Neural-network predictions for real and hypothetical materials (not simulated directly).

Compound	Space group	System	Method	Result
Ti-V-Ga compound Ti2VGa2	Cmmm	-	ML-r2SCAN meta-GGA	average interband contribution to Im(ε) in the 800–2500 nm range 30.7
HfTiSnC	P63mc	-	ML-r2SCAN meta-GGA	bandwidth of hyperbolic dispersion 0.000 eV
BiAu3O6 (bismuth gold oxide)	C2/m	-	ML-r2SCAN meta-GGA	elastic stiffness C33 139 GPa
Rb2KVO4 (rubidium potassium vanadium oxide)	P21/m	at 300 K	ML-r2SCAN meta-GGA	heat capacity at constant volume (Cv) 1.76 MJ/(m³ K)
SrPtCuAl2	I-4m2	-	ML-r2SCAN meta-GGA	interband part of Im ε(ω) at a photon energy of 3 eV 5.45
Sc2Hf5O13	P31	at 300 K	ML-r2SCAN meta-GGA	lattice thermal conductivity along the c axis 2.40 W m⁻¹ K⁻¹
LiAcUO5 (lithium actinium uranium oxide)	C2/c	-	ML-r2SCAN shifted to the HSE06 gap	real part of the complex refractive index at 589 nm 2.00
Ti2Nb8Si2Sn3C5	P63/mmc	-	ML-r2SCAN meta-GGA	Re εr at 633 nm wavelength 0.6
AlGe2LaO	I-4m2	-	ML-r2SCAN meta-GGA	interband part of Im ε(ω) at a photon energy of 0.5 eV 25.2
Ru2Si2SnY2	C2/m	-	ML-r2SCAN meta-GGA	interband part of Im ε(ω) at a photon energy of 3 eV 13.7
C2F8I6LiRuTl	P1	-	ML-r2SCAN meta-GGA	magnetisation μ0M 0.014 T
K3Na2ClO6	C2/m	-	ML-r2SCAN with spin–orbit coupling	valence-band spin-splitting coefficient α 0.0000 eV Å
Cu3HfO5 (copper hafnium oxide)	P21/c	-	ML-r2SCAN meta-GGA	Young's modulus 146 GPa
Pa-Mn-Au compound PaMn9Au15	P32	-	ML-r2SCAN meta-GGA	interband part of Im ε(ω) at a photon energy of 2 eV 18.7
Na2MgCdP2 (sodium magnesium cadmium phosphide)	P3m1	-	ML-r2SCAN+rVV10	width of the largest phonon bandgap 8 1/cm
ScInO3	Pmma	-	ML-r2SCAN meta-GGA	energy offset between the first and second valence bands 0.047 eV
W-Ru compound WRu3	I4/mmm	-	ML-r2SCAN meta-GGA	imaginary permittivity ε″ at 633 nm 40.9
Rb2In2PtW3O15	Cm	-	ML-r2SCAN shifted to the HSE06 gap	real part of the complex refractive index at 589 nm 2.04
Ga-Ta-Ni-Al compound Ga2TaNi2Al5	P4/mbm	-	ML-r2SCAN meta-GGA	reflectance (λ = 450 nm) 54.4 %
HfK2O8P2	P-3	-	ML-r2SCAN shifted to the HSE06 gap	real part of the complex refractive index at 589 nm 1.60
Pb3Ti2O7 (lead titanium oxide)	Cmc21	-	ML-r2SCAN meta-GGA	θD (from mean phonon frequency) 542 K
Sc-Mn-Ni compound Sc3MnNi8	R3m	-	ML-r2SCAN meta-GGA	elastic stiffness C33 277 GPa
Zr-Ag compound Zr2Ag	I4/mcm	-	ML-r2SCAN meta-GGA	position of the reflectivity dip 485 nm
Ni5P (nickel phosphide)	Cmmm	-	ML-r2SCAN meta-GGA	spin polarisation at the Fermi level -45 %
Zn4Rh2O7 (zinc rhodium oxide)	P63/mmc	-	ML-r2SCAN shifted to the HSE06 gap	α_dir(589 nm) 0.0 per μm
C3P3Ta4Zr2	C2/c	-	ML-r2SCAN meta-GGA	reflectance (λ = 450 nm) 45.3 %
La2AlNi2P4Pd3W2	P-4m2	-	ML-r2SCAN meta-GGA	elastic stiffness C66 61.8 GPa
BaNiSb	P213	-	ML-r2SCAN+rVV10	interband part of Im ε(ω) at a photon energy of 2 eV 12.6
Mg-Pd compound MgPd	R-3m	-	ML-r2SCAN meta-GGA	imaginary permittivity ε″ at 633 nm 8.6
Rb2NaMg3As3 (rubidium sodium magnesium arsenide)	P1	-	ML-r2SCAN with spin–orbit coupling	valence-band spin-splitting energy 0.68 meV
CdBeSe2 (cadmium beryllium selenide)	Pmn21	-	ML-r2SCAN meta-GGA	polaron-renormalized electron effective mass 0.201 m₀
BiCSc6	P1	-	ML-r2SCAN meta-GGA	interband part of Im ε(ω) at a photon energy of 5 eV 7.25